Machine-learning estimates, not calculations

According to ML-estimated HSE06, Se at a site normally held by O with a single Se atom replacing O as its nearest neighbour in ferroelectric orthorhombic HfO2 (remark: shallow levels aren't counted) has a transition level above valence band (+4/+2) of 1.46 eV.